Surrogate-model predictions

wurtzite AlN, interstitial Se atom carrying total charge +2
functional: ML-predicted HSE06
energy barrier for diffusion (excluding formation): 1.72 eV

ZnSe (space group F-43m), In in interstitial configuration in the +3 charge state, zinc-blende
functional: estimated HSE06
migration barrier: 1.34 eV

Si2N2O (space group Cmc21), interstitially diffusing W [+1], orthorhombic
functional: ML-predicted r2SCAN
kinetic barrier to long-range diffusion: 0.85 eV

GeO2, I in interstitial configuration in the +1 charge state, α-quartz
functional: ML-r2SCAN
migration barrier: 0.85 eV

BN (space group F-43m), N-site I with an adjacent N vacancy in the +3 charge state, zinc-blende
functional: surrogate r2SCAN
activation energy for migration: 6.4 eV

TiO2, Mo_i, q = +6, anatase
functional: ML-estimated r2SCAN
migration energy: 2.3 eV

WSe2 (space group P63/mmc), Pt interstitial [+1], bulk 2H
functional: ML-r2SCAN
migration barrier: 1.03 eV

SiC, +2 state of C-site As with an adjacent C vacancy, 3C
functional: estimated HSE06
migration energy: 6.46 eV